| formula | functional | remark | predicted optical gap E_opt from Tauc extrapolation [eV] |
|---|---|---|---|
| Si29.3Al3.2Li2.8O64.7 glass | ML-r2SCAN with HSE06's shift | a learned potential made the glass; this method failed a lab check | 7.4 |
| amorphous Sn62Si25In13 oxide | ML-r2SCAN with HSE06's shift | a learned potential made the glass; this method failed a lab check | 2.8 |
| B22.8Zr18.6O32.8N25.8 glass | ML-r2SCAN with HSE06's shift | a learned potential made the glass; this method failed a lab check | 3.6 |
| Mg16.8Zn14.7W5.5Zr5O58 glass | ML-r2SCAN with HSE06's shift | a learned potential made the glass; this method failed a lab check | 4.2 |
| amorphous Se40Te60 | ML-r2SCAN with HSE06's shift | a learned potential made the glass; this method failed a lab check | 0.6 |
| amorphous Zr52Mo27Si21 oxide | ML-r2SCAN with HSE06's shift | a learned potential made the glass; this method failed a lab check | 4.2 |
| selenium-sulfur glass (76 at.% Se and 24 at.% S) | ML-r2SCAN with HSE06's shift | a learned potential made the glass; this method failed a lab check | 1.6 |
| Bi28.6Sn9.5O61.9 glass | ML-r2SCAN with HSE06's shift | a learned potential made the glass; this method failed a lab check | 3.1 |